| Crystal | Symmetry | Functional | Result |
|---|---|---|---|
| Nb$_{3}$Cu$_{2}$Bi$_{2}$ | P4/mmm | an ML model of the bands' velocities (r2SCAN, with PBEsol's spin-orbit correction) | plasma energy ħω_p (r2SCAN) 3.84 eV |
| Li$_{2}$BaPbSn | P4/nmm | ML-r²SCAN | unscreened plasma frequency 4.31 eV |
| Sc$_{8}$Cu$_{2}$GeAu$_{3}$ | P4/mnc | ML-r²SCAN | unscreened plasma frequency 2.11 eV |
| MgZn$_{6}$Ir$_{3}$RuRh$_{5}$ | P1 | ML-r²SCAN | unscreened plasma frequency 4.60 eV |
| Mg$_{4}$CuAl | C2/c | ML-r²SCAN | unscreened plasma frequency 5.30 eV |
| BeAg₂Ir₂ | I23 | ML-r²SCAN | unscreened plasma frequency 4.15 eV |
| Ca2NiPt2 | Immm | ML-r²SCAN | unscreened plasma frequency 3.62 eV |
| PtMoAl | Imma | ML-r²SCAN | unscreened plasma frequency 3.86 eV |
| Y3Ga2Ge2 | Immm | ML-r²SCAN | unscreened plasma frequency 3.22 eV |
| Y2Mn4Co7Si8 | Pbcm | ML-r2SCAN, from the Fermi surface | mean free-carrier plasma frequency ω$_{pl}$ 1.44 eV |
| Fe$_{12}$CuZn$_{3}$ | P-3m1 | ML-r²SCAN | unscreened plasma frequency 5.51 eV |
| Ta4Fe5Cu | P4/mmm | ML-r²SCAN | unscreened plasma frequency 3.08 eV |
| NiRh$_{8}$ | I4/mmm | ML-r2SCAN, from the Fermi surface | mean free-carrier plasma frequency ω$_{pl}$ 5.59 eV |
| Ca$_{2}$GeP | Cmcm | ML-r2SCAN+rVV10 | unscreened plasma frequency 2.90 eV |
| Zr$_{4}$C$_{2}$SSb | P-6m2 | ML-r²SCAN | unscreened plasma frequency 4.03 eV |
| Hf$_{2}$TiSe$_{3}$ | P4/nmm | ML-r2SCAN+D4, from the Fermi surface | mean free-carrier plasma frequency ω$_{pl}$ 2.95 eV |
| Ag$_{2}$Bi$_{2}$O$_{3}$ | P4/nmm | ML-r2SCAN+rVV10 | unscreened plasma frequency 3.15 eV |
| GdPt2Si | Pnma | ML-r²SCAN | unscreened plasma frequency 2.74 eV |
| CaHfZrNi$_{4}$P$_{4}$ | C2/m | ML-r²SCAN | unscreened plasma frequency 2.86 eV |
| Sr$_{2}$Ti$_{8}$InGe$_{3}$N$_{5}$ | P2$_{1}$/m | ML-r²SCAN | unscreened plasma frequency 2.53 eV |
| SrV$_{4}$Ru$_{5}$ | P4/mmm | ML-r²SCAN | unscreened plasma frequency 3.29 eV |
| Sr$_{3}$SbFe$_{2}$O$_{9}$ | P-3m1 | ML-r2SCAN+U | unscreened plasma frequency 1.32 eV |
| Pd$_{2}$CuAu | R-3m | ML-r²SCAN | unscreened plasma frequency 6.14 eV |
| HfAl$_{2}$Zn$_{2}$CuNi$_{4}$ | R3m | ML-r²SCAN | unscreened plasma frequency 4.84 eV |